Surrogate-model predictions

4H-SiC, Mg at a site normally held by Si paired with the Ge-on-C substitution at nearest-neighbour distance by estimated HSE06 -> binding energy for all-neutral constituents 1.12 eV
silicon, extra, interstitial O atom beside a K atom occupying a Si site by ML-HSE06 -> pair binding energy (K_Si(-1) + O_i(0) → K_Si–O_i(-1)) 1.02 eV
monoclinic HfO2, extra N atom between lattice sites next to the I_O substitutional defect by ML-estimated HSE06 -> complex binding energy for total charge -4 0.26 eV
wurtzite GaN [P63mc], substitutional Al on the Ga site directly beside the Zr_Ga substitutional defect by ML-HSE06 -> pair binding energy (Al_Ga(0) + Zr_Ga(+1) → Al_Ga–Zr_Ga(+1)) 0.01 eV